Machine-learning estimates for materials that may not exist (not calculations).

Task: estimate the ML-r2SCAN+rVV10 result for Na<sub>2</sub>Cs<sub>3</sub>SiP<sub>3</sub> in No. 64.
Answer: elastic constant (C33) 40 GPa

Task: estimate the ML-r²SCAN result for CdSiN2 in Pna21.
Answer: highest longitudinal phonon frequency at gamma 980 cm-1